Estimates, from a fitted model

Table. ML-estimated mean atomic volume [Å³ per atom].
AsF2O2Rb is 17.0
KCoGe is 25
F6IrTl is 15.4
HgISbTe2 is 34
CoN4Se4Br2 is 24
B6Ta3Tb2 is 12.4
AgRhYb is 18.7
Ag5ClNaO12Zr is 13.9
Ca3CdO6Pt is 12.8
Bi2K3La is 40
FHoSe is 21
Cl5Rb2Tl is 30
Cs3Ti3Te11 is 36
GeInSm is 24
Tc2H9N2Cl is 10.1
Lu6.3Yb0.7Te is 29